Estimates for ideal, clean interfaces

{"compound": "ZnS(0001)A [P6_3mc] covered by GaAs(111)A [F-43m]", "method": "ML-estimated r2SCAN+rVV10", "work of separation [J/m²]": 1.07}
{"compound": "HfRu(110) [Pm-3m] covered by Au(100) [Fm-3m]", "method": "ML-estimated r2SCAN+rVV10", "work of separation [J/m²]": 3.74}